Formula  Space group  Method  ΣI_IR [km/mol]
Sr₂SiSe₄  Pnma  ML-r2SCAN  1651
Ni₂P₂O₇  C2/c  ML-r2SCAN and HSE06  8415
Sn2WO4(PO4)2  Pbcn  ML-r2SCAN  16044
Rb₃Bi₂F₉  P3̄m1  ML-r2SCAN+rVV10 and r2SCAN  4053
SiSe  C2  ML-r2SCAN+rVV10 and r2SCAN  357
LiSrN  Pnma  ML-r2SCAN  2222
CaCo₃As₄O₁₂  P1  ML-r2SCAN+U and HSE06  12313
In2AlP3  I-4m2  ML-r2SCAN+rVV10 and r2SCAN  2464